A fitted model's guesses for known or invented materials (not first-principles results).

ML-r²SCAN run on O4SbY in P2/c finished: specific heat cv at 298 K = 0.413 J/g·K
ML-r2SCAN+U run on Co2O6SbZn in P1 finished: specific heat cv at 298 K = 0.476 J/g·K
ML-r2SCAN+rVV10 run on At3NbO in P-42_1m finished: specific heat cv at 298 K = 0.163 J/g·K
ML-r²SCAN run on Y3Ti6Ga2P2 in Immm finished: specific heat cv at 298 K = 0.394 J/g·K
ML-r2SCAN+rVV10 run on Pr6Be3Sb12S in Pccm finished: specific heat cv at 298 K = 0.219 J/g·K
ML-r2SCAN+U run on Ni16O32Si7U in P-43m finished: specific heat cv at 298 K = 0.514 J/g·K
ML-r²SCAN run on O4TiTl4 in C2/m finished: specific heat cv at 298 K = 0.213 J/g·K
ML-r²SCAN run on BYNO (Ba2YNbO6) in I4/m finished: specific heat cv at 298 K = 0.376 J/g·K
ML-r²SCAN run on Ge6Mn5 in C2/m finished: specific heat cv at 298 K = 0.366 J/g·K
ML-r2SCAN+rVV10 run on Sb3Sc5 in P6_3/mcm finished: specific heat cv at 298 K = 0.318 J/g·K
ML-r²SCAN run on Zr6C3P2 in C2/m finished: specific heat cv at 298 K = 0.351 J/g·K
ML-r2SCAN+rVV10 run on Ag2Ba2Se3Tb2Te3 in C2/c finished: specific heat cv at 298 K = 0.204 J/g·K